Machine-learning estimates, not calculations

Within ML-estimated r²SCAN+rVV10, TaRu(101) (P4/mmm) covered by LiGa(111) (Fd-3m) is found to have an interface separation energy of 2.3 J/m2.
Within ML-estimated r²SCAN+rVV10, AlSb(110) (F-43m) covered by HfPdSn(110) (F-43m) is found to have an interface separation energy of 2.32 J/m2.
Nb₃Te(110) (Pm-3n) covered by YNi₂(100) (Fd-3m) was studied in ML-estimated r²SCAN+rVV10, where its interface separation energy equals 3.64 J/m2.
ZrO₂(101) (P4₂/nmc) covered by Ba₂BiSbO₆(0001) (R-3) was studied in ML-estimated r²SCAN+rVV10, where its interface separation energy equals 0.74 J/m2.
LaCuOSe(102) (P4/nmm) covered by BaTiO₃(100) (P4mm) was studied in ML-estimated r²SCAN+rVV10, where its interface separation energy equals 1.5 J/m2.
CaHBr(001) (P4/nmm) covered by YRh₂(100) (Fd-3m) was studied in ML-estimated r²SCAN+rVV10 (remark: this method failed a lab check: work of separation), where its interface separation energy equals 0.51 J/m2.
Within ML-estimated r²SCAN+rVV10, SiO₂(001) (I-42d) covered by Mo₅Si₃(100) (I4/mcm) (remark: this method failed a lab check: work of separation) is found to have an interface separation energy of 2.26 J/m2.
PtSn₂(111) (Fm-3m) covered by BaNbO₃(100) (Pm-3m) was studied in ML-estimated r²SCAN+rVV10, where its interface separation energy equals 1.29 J/m2.